## CaAl2O(BO3)2 (R-3c, rhombohedral), yttrium substitutional on calcium, in the growth that favours it most
ML-r²SCAN with HSE06 band edges results
remark: further charges may be stable
defect formation enthalpy with the Fermi energy at midgap: 0.01 eV

## WSe2 (P63/mmc, hexagonal), antisite selenium on the tungsten sublattice, in the growth that favours it most
ML-r²SCAN+rVV10 with HSE06 band edges results
remark: further charges may be stable
defect formation enthalpy with the Fermi energy at midgap: 3.12 eV

## α-B6O, fluorine substitutional on oxygen, in the growth that favours it most
ML-r²SCAN with HSE06 band edges results
remark: further charges may be stable
defect formation enthalpy with the Fermi energy at midgap: 1.86 eV

## high-temperature La2WO6, nickel substitutional on tungsten, in the growth that favours it most
ML-r²SCAN with HSE06 band edges results
remark: further charges may be stable
defect formation enthalpy with the Fermi energy at midgap: 1.89 eV

## La2IrTa3O12 (P-31m), F on O's site, in the growth that favours it most
ML-r²SCAN with HSE06 band edges results
remark: further charges may be stable
defect formation enthalpy with the Fermi energy at midgap: 1.54 eV

## SrLu2O4 (Pnma, orthorhombic), calcium substitutional on strontium, in the growth that favours it most
ML-r²SCAN with HSE06 band edges results
remark: further charges may be stable
defect formation enthalpy with the Fermi energy at midgap: 0.32 eV

## NaNdSe2 (I-42d, tetragonal), manganese substitutional on neodymium, in the growth that favours it most
ML-r²SCAN+rVV10 with HSE06 band edges results
remark: further charges may be stable
defect formation enthalpy with the Fermi energy at midgap: 0.58 eV

## GaN (P63mc), Pt on Ga's site
an ML model of the study of a defect (r²SCAN, against HSE06's band edges, with one trapped carrier's self-interaction removed) results
remark: further charges may be stable
defect formation enthalpy at mid-gap EF under the growth conditions most favourable to the defect: 6.91 eV

## ErHf2N3O5 (R32), Sb on Hf's site
an ML model of the study of a defect (r²SCAN, against HSE06's band edges) results
remark: further charges may be stable
defect formation enthalpy at mid-gap EF under the growth conditions most favourable to the defect: 1.91 eV

## InAl3P4 (P-43m, cubic), indium vacancy
an ML model of the study of a defect (r²SCAN, against HSE06's band edges, with one trapped carrier's self-interaction removed) results
remark: further charges may be stable
defect formation enthalpy at mid-gap EF under the growth conditions most favourable to the defect: 3.66 eV

## Li5Nd4Si4O16F (I-4, tetragonal), antisite oxygen on the fluorine sublattice, in the growth that favours it most
ML-r²SCAN with HSE06 band edges results
remark: further charges may be stable
defect formation enthalpy with the Fermi energy at midgap: -0.34 eV

## HgCd3S4 (P-43m), interstitial Se
an ML model of the study of a defect (r²SCAN+rVV10, against HSE06's band edges) results
remark: further charges may be stable
defect formation enthalpy at mid-gap EF under the growth conditions most favourable to the defect: 1.79 eV

## BaCa2MgSi2O8 (P-3, trigonal), hydrogen in an interstitial position, in the growth that favours it most
ML-r²SCAN with HSE06 band edges results
remark: further charges may be stable
defect formation enthalpy with the Fermi energy at midgap: 1.48 eV

## ZnMo2O7 (P21, monoclinic), lithium substitutional on zinc, in the growth that favours it most
ML-r²SCAN with HSE06 band edges results
remark: further charges may be stable
defect formation enthalpy with the Fermi energy at midgap: 0.77 eV

## TeSe3O (P1, triclinic), fluorine substitutional on oxygen, in the growth that favours it most
ML-r²SCAN+rVV10 with HSE06 band edges results
remark: further charges may be stable
defect formation enthalpy with the Fermi energy at midgap: 0.51 eV

## Cu2InAlTe4 (I-42m, tetragonal), fluorine substitutional on tellurium, in the growth that favours it most
ML-r²SCAN+rVV10 with HSE06 band edges results
remark: further charges may be stable
defect formation enthalpy with the Fermi energy at midgap: 2.44 eV

## CsRbBa2Bi2 (P1), Cs vacancy, in the growth that favours it most
ML-r²SCAN+rVV10 with HSE06 band edges results
remark: further charges may be stable
defect formation enthalpy with the Fermi energy at midgap: 0.75 eV

## Sc8As7P (F-43m, cubic), manganese substitutional on scandium, in the growth that favours it most
ML-r²SCAN+rVV10 with HSE06 band edges results
remark: further charges may be stable
defect formation enthalpy with the Fermi energy at midgap: 0.51 eV

## RbAgHfSeS2 (P21/m), Ag on Rb's site, in the growth that favours it most
ML-r²SCAN with HSE06 band edges results
remark: further charges may be stable
defect formation enthalpy with the Fermi energy at midgap: 0.89 eV

## CaMgAlPN4 (P31), Si on Al's site
an ML model of the study of a defect (r²SCAN, against HSE06's band edges, with one trapped carrier's self-interaction removed) results
remark: further charges may be stable
defect formation enthalpy at mid-gap EF under the growth conditions most favourable to the defect: 0.30 eV

## Ag2CdSiTeS3 (Cm, monoclinic), osmium substitutional on silver
an ML model of the study of a defect (r²SCAN, against HSE06's band edges) results
remark: further charges may be stable
defect formation enthalpy at mid-gap EF under the growth conditions most favourable to the defect: 3.16 eV

## AgScP2Se6 (P-31c, trigonal), iodine substitutional on selenium, in the growth that favours it most
ML-r²SCAN+rVV10 with HSE06 band edges results
remark: further charges may be stable
defect formation enthalpy with the Fermi energy at midgap: 1.84 eV

## K6Si2O7 (P21/c, monoclinic), terbium substitutional on potassium, in the growth that favours it most
ML-r²SCAN with HSE06 band edges results
remark: further charges may be stable
defect formation enthalpy with the Fermi energy at midgap: -0.20 eV

## BaS3 (P-421m, tetragonal), arsenic substitutional on sulfur, in the growth that favours it most
ML-r²SCAN+rVV10 with HSE06 band edges results
remark: further charges may be stable
defect formation enthalpy with the Fermi energy at midgap: 1.05 eV

## HfSnO4 (Cmmm), C on O's site, in the growth that favours it most
ML-r²SCAN with HSE06 band edges results
remark: further charges may be stable
defect formation enthalpy with the Fermi energy at midgap: 4.47 eV

## Ba2TeSe5 (Pmmn, orthorhombic), interstitial barium, in the growth that favours it most
ML-r²SCAN with HSE06 band edges results
remark: further charges may be stable
defect formation enthalpy with the Fermi energy at midgap: 3.46 eV

## BSiSe3 (P-31m, trigonal), silicon vacancy, in the growth that favours it most
ML-r²SCAN+rVV10 with HSE06 band edges results
remark: further charges may be stable
defect formation enthalpy with the Fermi energy at midgap: 1.48 eV

## BaY2PdO5 (P4/mbm, tetragonal), zirconium substitutional on yttrium
an ML model of the study of a defect (r²SCAN+rVV10, against HSE06's band edges, with one trapped carrier's self-interaction removed) results
remark: further charges may be stable
defect formation enthalpy at mid-gap EF under the growth conditions most favourable to the defect: 1.47 eV

## Cu2SrSnSe4 (I-4, tetragonal), bismuth substitutional on selenium, in the growth that favours it most
ML-r²SCAN with HSE06 band edges results
remark: further charges may be stable
defect formation enthalpy with the Fermi energy at midgap: 1.82 eV

## SiS2 (P21/c, monoclinic), fluorine substitutional on sulfur, in the growth that favours it most
ML-r²SCAN+rVV10 with HSE06 band edges results
remark: further charges may be stable
defect formation enthalpy with the Fermi energy at midgap: 1.61 eV

## Zn2Sn2SbAs3 (C2, monoclinic), chromium substitutional on tin
an ML model of the study of a defect (r²SCAN, against HSE06's band edges) results
remark: further charges may be stable
defect formation enthalpy at mid-gap EF under the growth conditions most favourable to the defect: 1.43 eV

## CaLa2O4 (Pnma, orthorhombic), zirconium substitutional on lanthanum, in the growth that favours it most
ML-r²SCAN with HSE06 band edges results
remark: further charges may be stable
defect formation enthalpy with the Fermi energy at midgap: -0.83 eV